Estimated by a model fitted to DFT

{"compound": "TbZn (110) on a molybdenum (100) substrate", "method": "estimated r²SCAN+rVV10", "interface separation energy [J/m2]": 3.66}
{"compound": "P4/mbm V3B2(110) on R-3m RbDyO2(0001)", "method": "estimated r²SCAN+rVV10", "remark": "this method failed a lab check: work of separation", "interface separation energy [J/m2]": 0.69}
{"compound": "PtIn2 (111) on a trimolybdenum silicide (111) substrate", "method": "estimated r²SCAN+rVV10", "interface separation energy [J/m2]": 2.63}
{"compound": "V3Sn (110) on a barium stannate (110) substrate", "method": "estimated r²SCAN+rVV10", "remark": "this method failed a lab check: work of separation", "interface separation energy [J/m2]": 3.91}
{"compound": "CoGa (110) on a perovskite calcium stannate (001) substrate", "method": "estimated r²SCAN+rVV10", "remark": "this method failed a lab check: work of separation", "interface separation energy [J/m2]": 1.57}
{"compound": "Ti2AlN (0001) on a platinum manganese (110) substrate", "method": "estimated r²SCAN+rVV10", "interface separation energy [J/m2]": 4.66}
{"compound": "R-3m Sb(0001) on Pm-3m NdHg(110)", "method": "estimated r²SCAN+rVV10", "interface separation energy [J/m2]": 1.24}
{"compound": "Fddd TiGe2(010) on Pm-3m YPt3(111)", "method": "estimated r²SCAN+rVV10", "interface separation energy [J/m2]": 2.97}
{"compound": "R-3c InF3(01-12) on P63/mmc K3Sb(0001)", "method": "estimated r²SCAN+rVV10", "interface separation energy [J/m2]": 0.99}
{"compound": "TaMoN (001) on a nickel antimonide (10-10) substrate", "method": "estimated r²SCAN+rVV10", "interface separation energy [J/m2]": 1.27}
{"compound": "PdCoO2 (0001) on a zinc tungstate (010) substrate", "method": "estimated r²SCAN+rVV10", "remark": "this method failed a lab check: work of separation", "interface separation energy [J/m2]": 1.74}
{"compound": "ScNi2 (100) on a cesium fluoride (100) substrate", "method": "estimated r²SCAN+rVV10", "remark": "this method failed a lab check: work of separation", "interface separation energy [J/m2]": 1.04}
{"compound": "BaMoO3 (100) on a sodium fluoride (100) substrate", "method": "estimated r²SCAN+rVV10", "remark": "this method failed a lab check: work of separation", "interface separation energy [J/m2]": 0.84}
{"compound": "TmIn3 (110) on a copper gallium sulfide (110) substrate", "method": "estimated r²SCAN+rVV10", "remark": "this method failed a lab check: work of separation", "interface separation energy [J/m2]": 1.26}
{"compound": "Ama2 Sr2GeSe4(100) on R-3m LaSb5O12(10-14)", "method": "estimated r²SCAN+rVV10", "interface separation energy [J/m2]": 0.93}
{"compound": "P3121 IrGe4(0001) on Pbcn W2C(101)", "method": "estimated r²SCAN+rVV10", "interface separation energy [J/m2]": 3.77}
{"compound": "lithium (111) on a titanium aluminide (101) substrate", "method": "estimated r²SCAN+rVV10", "interface separation energy [J/m2]": 1.79}
{"compound": "titanium aluminide (101)/Ca-ended calcium zirconate (010)", "method": "estimated r²SCAN+rVV10", "remark": "this method failed a lab check: a work of adhesion's change between two substrates", "work of interfacial separation per unit area [J/m2]": 1.44}
{"compound": "silver indium telluride (110) on a scandium tantalate (110) substrate", "method": "estimated r²SCAN+rVV10", "interface separation energy [J/m2]": 0.48}
{"compound": "P-6m2 WC(10-10) on Cmcm NiB(111)", "method": "estimated r²SCAN+rVV10", "interface separation energy [J/m2]": 3.42}
{"compound": "Cmcm ZrSi2(001) on P63/mmc NiAs(10-10)", "method": "estimated r²SCAN+rVV10", "interface separation energy [J/m2]": 1.85}
{"compound": "gold (100) on a nickel antimonide (0001) substrate", "method": "estimated r²SCAN+rVV10", "interface separation energy [J/m2]": 2.8}
{"compound": "Cu3Al (001) on a LaCu2 (0001) substrate", "method": "estimated r²SCAN+rVV10", "interface separation energy [J/m2]": 2.81}
{"compound": "tin (100) on a germanium (110) substrate", "method": "estimated r²SCAN+rVV10", "remark": "this method failed a lab check: work of separation", "interface separation energy [J/m2]": 1.33}
{"compound": "P4/mmm FePd(101) on I-42m V3S(110)", "method": "estimated r²SCAN+rVV10", "interface separation energy [J/m2]": 3.17}
{"compound": "AuZn (100) on a tin (101) substrate", "method": "estimated r²SCAN+rVV10", "interface separation energy [J/m2]": 1.65}
{"compound": "holmium oxide (100) on a hexagonal gallium nitride (11-20) substrate", "method": "estimated r²SCAN+rVV10", "interface separation energy [J/m2]": 1.29}
{"compound": "aluminum carbide (0001) on a Ba3As2O8 (0001) substrate", "method": "estimated r²SCAN+rVV10", "interface separation energy [J/m2]": 0.54}
{"compound": "P6/mmm TaB2(0001) on Fm-3m SrCl2(111)", "method": "estimated r²SCAN+rVV10", "remark": "this method failed a lab check: work of separation", "interface separation energy [J/m2]": 0.67}
{"compound": "I4/mcm SrS2(001) on F-43m BP(100)", "method": "estimated r²SCAN+rVV10", "interface separation energy [J/m2]": 2.87}
{"compound": "silica (101) (I-42d) on a titanium trisulfide (001) substrate", "method": "estimated r²SCAN+rVV10", "interface separation energy [J/m2]": 0.64}
{"compound": "HoTl (100) on a niobium carbide (100) substrate", "method": "estimated r²SCAN+rVV10", "interface separation energy [J/m2]": 2.57}